Surrogate-model predictions

We ran surrogate r2SCAN+rVV10 on C2/m Al2O3(100) on Fm-3m MgS(100) and found that its W_sep is 0.3 J m⁻².
We ran surrogate r2SCAN+rVV10 on a FeCo (110)/ZnWO4 (010) stack (remark: this method failed a lab check: work of separation) and found that its W_sep is 1.3 J m⁻².
We ran surrogate r2SCAN+rVV10 on Sb (0001) bonded to MgB2 (10−11) (remark: this method has passed no lab check, and failed one on pairs that react) and found that its W_sep is 0.9 J m⁻².
We ran surrogate r2SCAN+rVV10 on a WB2 (0001)/Ti3AlN (111) stack and found that its W_sep is 6.1 J m⁻².